formula; space group; case; theory; result
HfSe₂ monolayer/Au(100) interface; -; -; ML-r²SCAN+rVV10; W_ad (unrelaxed) 0.66 J/m^2
PaPt3B2; Cmmm; (201) surface; ML-DFT (r2SCAN); surface energy γ 1.48 J/m^2
K7LiSn8O12; R3; (02-21) surface; ML-DFT (r2SCAN); surface energy γ 0.53 J/m^2
Ni4 Rh4 Th1; P4₂/nmc, No. 137; -; ML-DFT (r2SCAN); ħω_p 3.69 eV
PdSn5Pt6; Cmmm; -; ML-DFT (r2SCAN); ħω_p 5.75 eV
Ag1 Be2 In1 Te4; Cm, No. 8; (010) facet; ML-r²SCAN+rVV10; ionization potential (IP) 5.23 eV
Cs1 H24 K2 N12 Y3; P1, No. 1; -; ML-DFT (r2SCAN); m_e* 0.55 m₀
InNiSn2; Cmcm; -; ML-DFT (r2SCAN); bulk resistivity at room temperature 21.1 μΩ·cm